{"compound": "monoclinic Sr2MgFe16", "space_group": "Cm", "method": "ML-r²SCAN", "bulk modulus [GPa]": 91}
{"compound": "triclinic KSb2Se4", "space_group": "P-1", "method": "ML-r²SCAN", "bulk modulus [GPa]": 17.0}
{"compound": "tetragonal divanadium pentasulfide", "space_group": "P4/n", "method": "ML-r²SCAN", "bulk modulus [GPa]": 24.4}
{"compound": "tetragonal bismuth titanium niobate", "space_group": "I4mm", "method": "ML-r²SCAN", "bulk modulus [GPa]": 98}
{"compound": "orthorhombic Al2GaFe2Ni", "space_group": "Cmcm", "method": "ML-r²SCAN", "bulk modulus [GPa]": 138}
{"compound": "tetragonal HgBeSi2N4", "space_group": "I-4", "method": "ML-r²SCAN", "bulk modulus [GPa]": 208}
{"compound": "orthorhombic CaNiS2O8", "space_group": "Cmcm", "method": "ML-r2SCAN+rVV10", "bulk modulus [GPa]": 79}
{"compound": "monoclinic Zn6SnTe5", "space_group": "C2/m", "method": "ML-r²SCAN", "bulk modulus [GPa]": 42.8}
{"compound": "monoclinic KTh2(AsO4)3", "space_group": "C2/c", "method": "ML-r²SCAN", "bulk modulus [GPa]": 90}
{"compound": "Cs2RuO3", "space_group": "P-62c", "method": "ML-r²SCAN", "bulk modulus [GPa]": 28.2}
{"compound": "orthorhombic AlVO3", "space_group": "Pnma", "method": "ML-r²SCAN", "bulk modulus [GPa]": 241}
{"compound": "monoclinic C6H8PBrN2", "space_group": "P2_1/c", "method": "ML-r2SCAN+rVV10", "bulk modulus [GPa]": 11.1}
{"compound": "triclinic Co3Pt2CaTaNiAs4", "space_group": "P1", "method": "ML-r2SCAN+rVV10", "bulk modulus [GPa]": 148}
{"compound": "monoclinic Al2BiMo2O11", "space_group": "Pc", "method": "ML-r2SCAN+rVV10", "bulk modulus [GPa]": 78}
{"compound": "triclinic Ca3Ti3Mn3V12Sn2O40", "space_group": "P1", "method": "ML-r2SCAN+U", "bulk modulus [GPa]": 126}
{"compound": "hexagonal La2IrAs3", "space_group": "P6/mmm", "method": "ML-r²SCAN", "bulk modulus [GPa]": 93}